Surrogate-model predictions

ML-r2SCAN+rVV10 run on Ni(111) on Ru-terminated RuSi(111) (remark: this method has passed no lab check, and failed one on pairs that react) finished: interfacial work of separation = 3.71 J/m²
ML-r2SCAN+rVV10 run on CdS(11-20) [P6_3mc]/PtS(001) [P4_2/mmc] interface finished: interfacial work of separation = 0.92 J/m²
ML-r2SCAN+rVV10 run on Na(110) on La2SiO5(−101) (remark: this method failed a lab check: a work of adhesion's change between two substrates) finished: interfacial work of separation = 0.54 J/m²
ML-r2SCAN+rVV10 run on C2/m Ga4GeO8(20-1) on P4/nmm BaHI(001) finished: interfacial work of separation = 0.33 J/m²
ML-r2SCAN+rVV10 run on NbIr3(100) [Pm-3m]/BeO(0001)B [P6_3mc] interface (remark: this method failed a lab check: work of separation) finished: interfacial work of separation = 1.5 J/m²
ML-r2SCAN+rVV10 run on WP2(010) [Cmc2_1]/NiTiO3(10-11) [R-3] interface (remark: this method failed a lab check: work of separation) finished: interfacial work of separation = 1.27 J/m²
ML-r2SCAN+rVV10 run on Pt3Sn(111) on NbC(001) (remark: this method has passed no lab check, and failed one on pairs that react) finished: interfacial work of separation = 2.22 J/m²
ML-r2SCAN+rVV10 run on Ir(111) [Fm-3m]/V3Sb(100) [Pm-3n] interface finished: interfacial work of separation = 4.75 J/m²